All results below come from a machine-learned surrogate that estimates what the named method would give; none is a calculation or measurement. Some random noise has been added.

As for the Ta(110)/bixbyite-type In2O3(110) boundary decorated with P at 2.8 atoms per nm² (remark: this method failed a lab check: a work of adhesion's change between two substrates), the work of separation (relaxed separated slabs minus the joined interface, per unit area, with the impurity on its preferred side) with surrogate r2SCAN+rVV10 comes out at 2.46 J/m2.
For a system consisting of a film of Ru(0001) on PdCoO2(01-12) (delafossite structure) with an amount of N equivalent to 0.75 ML at the interface (remark: not checked against measurements), the surrogate r2SCAN work of adhesion (energy per area to part the interface into relaxed surfaces, leaving the impurity where the energy is lower) is 1.1 J/m².
Note on amorphous Ga2O3 on Si(001) with B at an interstitial site at the interface (remark: an idealized interface; a learned potential made the glass): minimum segregation energy (interface minus semiconductor interior, at the most favourable site) with surrogate r2SCAN is -1.22 eV.
With the surrogate HSE06 functional, the pairwise binding energy for the C-on-B substitution paired with interstitial Ni at nearest-neighbour distance in cubic BN (remark: all defects neutral) works out to 2.41 eV.
The surrogate HSE06 functional places the association energy (energy released on pairing, with all species neutral) for H at an interstitial site directly beside the Ta interstitial in ZnSe at about 2.71 eV.
According to surrogate r2SCAN+rVV10, the relaxed work of separation for Ba(110) deposited over B at 2.38 monolayer coverage on Sc2O3(110) (bixbyite structure) (remark: this method failed a lab check: a work of adhesion's change between two substrates) equals 0.7 J/m2.
Surrogate HSE06 puts the total association energy (energy released when the vacancy and all dopants come together, all species neutral) for a complex of one vacancy and two Se and two C on adjoining lattice sites in Ge (Fd-3m) at about 5.1 eV.
If surrogate HSE06 is used for a single B interstitial trapped by the vacancy-centred CV cluster in germanium (remark: all defects neutral), the resulting interstitial-to-cluster binding energy is about 5.5 eV.
Surrogate HSE06 predicts the binding energy (energy released when two neutral defects form a neutral pair) for the nearest-neighbour configuration of F occupying one Ge site and Cd at a site normally held by Ge in germanium to be about 2.12 eV.
Within surrogate HSE06, the pairing energy (isolated neutral defects minus neutral pair, positive if bound) for the nearest-neighbour pair of the Fe-on-Zn substitution and interstitial Au in ZnSe (F-43m) comes to 1.7 eV.
Density functional theory with surrogate r2SCAN puts the impurity-modified work of separation for RuAl(110) on β-gallia-type Al2O3(100) with 1.0e15 Si atoms per square centimetre between them (remark: not checked against measurements) at about 0.01 J/m².
The binding energy that surrogate HSE06 assigns to the 1NN complex of interstitial N with one Pd atom in an interstitial position in silicon (remark: all defects neutral) is 1.9 eV.
Within surrogate HSE06, the neutral-pair binding energy for the S-on-Si substitution and Ni at a site normally held by Si in adjacent positions in the SiGe, ordered as zinc blende (the real alloy is random) lattice comes to 1.38 eV.
Going by surrogate r2SCAN, the interface segregation energy (referenced to the dopant inside the semiconductor, negative if the best interface site attracts it) for the Y5Ge3/Ge(111) heterointerface hosting a single Se atom replacing Ge (remark: an idealized interface) should be about -3.42 eV.
The entry for the B-on-Si substitution at the plane of contact between V3Si and SiGe(001) (remark: an idealized interface) records the surrogate r2SCAN minimum segregation energy (interface minus semiconductor interior, at the most favourable site) as -1.4 eV.
The relaxed separation work (lower of the values for leaving the impurity on the film or on the substrate) obtained with surrogate r2SCAN for a layer of Ru(0001) on a substrate of LiTaO3(10-10) (lithium niobate structure) with 7.1 atoms/nm² of O sandwiched between them (remark: not checked against measurements) is 0.28 J/m2.
